Estimates for ideal, clean interfaces

crystal & theory & remark & work per unit area to separate the interface into two free surfaces [J/m^2] \\
\hline
orthorhombic Cu2GeTe3(121) grown on tetragonal MgF2(110) & surrogate r2SCAN+rVV10 & this method failed a lab check: work of separation & 0.2 \\
Cmce Ga(001) on F-43m GaP(111)A & surrogate r2SCAN+rVV10 & this method failed a lab check: work of separation & 1.4 \\
P63/mmc TiSe(10-10) on P42/mnm NiF2(100) & surrogate r2SCAN+rVV10 & this method failed a lab check: work of separation & 0.4 \\
hexagonal TaB2(10-11) grown on anti-ThCr2Si2-type Gd2BiO2(101) & surrogate r2SCAN+rVV10 & - & 1.6 \\
orthorhombic IrGe(101) grown on cubic ZrRu(110) & surrogate r2SCAN+rVV10 & - & 4.1 \\
WC-type MoP(10-10) grown on antifluorite Rh2P(110) & surrogate r2SCAN+rVV10 & - & 2.8 \\
tetragonal Mo2B(001) grown on cubic Ir3Ge7(100) & surrogate r2SCAN+rVV10 & - & 3.6 \\
Fm-3m Pd(110) on R32 Ni3Se2(10-11) & surrogate r2SCAN+rVV10 & - & 2.2 \\
F-43m BP(110) on Pnnm CaBr2(010) & surrogate r2SCAN+rVV10 & - & 0.5 \\
Ccce AuSn4(010) on Pnnm PtGe2(110) & surrogate r2SCAN+rVV10 & - & 1 \\
orthorhombic CuTe(001) grown on β-Ta2N(10-10) & surrogate r2SCAN+rVV10 & - & 1.7 \\
fcc Ag(110) grown on fcc Pt(111) & surrogate r2SCAN+rVV10 & - & 2.8 \\
fcc Ag(111) grown on tetragonal Ba2SnO4(001) & surrogate r2SCAN+rVV10 & this method failed a lab check: work of separation & 0.6 \\
α-Pt2Si(100) grown on orthorhombic Na3AgO2(110) & surrogate r2SCAN+rVV10 & this method failed a lab check: work of separation & 1.5 \\
hexagonal Ti(0001) grown on monoclinic TaSb2(20-1) & surrogate r2SCAN+rVV10 & - & 3 \\
hexagonal Ta5N6(10-10) grown on hexagonal WC(10-10) & surrogate r2SCAN+rVV10 & - & 4.1 \\